# Properties predicted by machine learning for possibly hypothetical materials (not first-principles results)

When tetragonal AgCoPdPt in I4mm is calculated with ML-r²SCAN, the CIE L* is 84.3.